Values estimated by a neural network for real and hypothetical materials.

| Formula | Space group | Case | Functional | Mean electron effective mass [electron masses] |
|---|---|---|---|---|
| Li2CaNb6Cl18 | R-3 | - | ML-r²SCAN | 20.7 |
| LaCrRuO6 | P-31c | - | ML-r2SCAN+U | 4.1 |
| GeAsSe3 | R-3 | - | ML-r2SCAN+rVV10 | 0.30 |
| Li4Cu2Te3 | P21/c | - | ML-r2SCAN+rVV10 | 0.46 |
| Ba6CaI2F12 | P-6 | - | ML-r²SCAN | 0.62 |
| BeGaBiTe | R3m | - | ML-HSE06+SOC | 0.116 |
| Ca2MgIn2SnS8 | P321 | carriers: electrons | ML-HSE06 with spin-orbit coupling where it matters, over all directions | 0.35 |
| BaLi2LaZrTlBr12 | P-31c | - | ML-r2SCAN+rVV10 | 8.0 |
| Rb4Mg4Mo4Cl3F21 | P1 | - | ML-r2SCAN+U | 4.6 |
| Rb3GaTe3 | C2/m | - | ML-r2SCAN+rVV10 | 0.73 |
| YMg12Sc3As12 | Cmc21 | - | ML-r²SCAN | 0.91 |
| KRb2DyGaAgF10 | P4bm | - | ML-r²SCAN | 0.63 |
| C20H34N4O4S2 | P-1 | - | ML-r2SCAN+rVV10 | 6.5 |
| Rb2Cr5Cu4AgF26 | I4/mmm | - | ML-r2SCAN+U | 7.5 |
| KSn2AsS4 | I-42m | - | ML-r²SCAN | 0.52 |
| PbAs2Te4 | C2/m | - | ML-r²SCAN | 0.185 |
| TlSrNbS4 | C2 | - | ML-r2SCAN+rVV10 | 1.07 |
| YOF | Pmn21 | - | ML-HSE06 with spin-orbit coupling where it matters, over all directions | 0.78 |
| Li3ErAs2 | Ibam | - | ML-r2SCAN+rVV10 | 0.41 |
| AgIn3P2Se2 | P-4m2 | - | ML-r2SCAN+rVV10 | 0.073 |
| AgHCl | I4/mmm | - | ML-r2SCAN+rVV10 | 0.44 |
| LiRhS2 | P21/m | - | ML-r²SCAN | 0.60 |
| Al2Ag4OsCl16 | C2/c | - | ML-r2SCAN+rVV10 | 7.5 |
| CsRbCu2Rh2F12 | P312 | - | ML-r²SCAN | 31 |
| β-SiBr4 | - | - | ML-r2SCAN+rVV10 | 0.89 |
| Ho(OH)2Cl | P21/m | - | ML-r2SCAN+rVV10 | 0.97 |
| CsBrCl4 | I4/mcm | - | ML-r2SCAN+rVV10 | 1.48 |
| H4C4BrN3 | P21/c | - | ML-r2SCAN+rVV10 | 4.4 |
| SrTe3O8 | C2/c | - | ML-r²SCAN | 0.93 |
| AsPH16N8F2 | P1 | - | ML-r2SCAN+rVV10 | 0.86 |
| NiBrF5 | C2/c | - | ML-r2SCAN+rVV10 | 3.0 |
| Ac2NI2Cl | Ibam | - | ML-r2SCAN+rVV10 | 0.55 |